- Na5PuO5 [C2/m], at 300 K: ML-r²SCAN+U thermal diffusivity of the lattice 1.6 mm²/s
- Na4NpSe5 [#87], calculated at 300 K: ML-r²SCAN+rVV10 thermal diffusivity of the lattice 1.1 mm²/s